About these data: all values are estimated by a machine-learned model of the named method and are neither calculated nor measured. Some random noise has been added.

In surrogate r2SCAN, the energy of segregation (dopant at the optimal interface site minus dopant in the semiconductor) associated with an interface between Mo₃Ge and Si(001) containing the Ga_Si substitutional defect (remark: an idealized interface) is -0.81 eV.
Based on surrogate r2SCAN, the best-site segregation energy for a single Se atom replacing Si at the interface of Si(001) with an overlayer of a-Sc₀.₉Al₀.₁O₁.₅ (remark: an idealized interface; a learned potential made the glass) is estimated at -1.24 eV.
In surrogate HSE06, the pair binding energy for neutral pair from neutral constituents (> 0 is attractive) associated with the Cr(i)-H(O) complex in anatase titanium dioxide is 1.6 eV.
The predicted bulk-to-interface transfer energy (dopant energy at the best interface site minus that in the semiconductor) for an interface between ReSi and SiGe(001) containing the Sc_i defect (remark: an idealized interface), using surrogate r2SCAN, is -2.25 eV.
The predicted association energy (neutral pair from neutral constituents, positive = bound) for a Pd_i-Ti_i pair in cuprite Cu2O, using surrogate HSE06, is about 2.3 eV.
The short answer is that the surrogate r²SCAN+rVV10 interfacial work of separation for the W(110)/TaN(110) (rock salt structure) stack with S at a coverage of 0.17 ML between the layers (remark: this method has passed no lab check, and failed one on pairs that react) is about 2.75 J m-2.
Applied to the W(110)/NaF(001) (rock salt type) interface with C at a coverage of 0.42 ML (remark: this method failed a lab check: a work of adhesion's change between two substrates), surrogate r²SCAN+rVV10 gives the film-substrate work of separation (including relaxation, with the impurity remaining on the surface where it is more stable) as 0.4 J m-2.
If you need the work of separation after relaxation for the Cu(111)-on-B-terminated NbB₂(0001) (aluminium diboride type) interface carrying S at an areal density of 5.3 nm^-2 (remark: this method has passed no lab check, and failed one on pairs that react), surrogate r²SCAN+rVV10 gives about 0.6 J m-2.
The surrogate r²SCAN+rVV10 number for the relaxed work of separation of Al₃Sc(111) on TiSi₂(001) (C49 structure) with Mg at a coverage of 0.95 ML trapped beneath the film (remark: this method has passed no lab check, and failed one on pairs that react) is 1.8 J m-2.
Checked the surrogate HSE06 pair binding energy for neutral pair from neutral constituents (energy released on pairing) for a Ga–F defect pair (Ga(Al)–F(As)) in B3 aluminum arsenide and got about 0.35 eV.
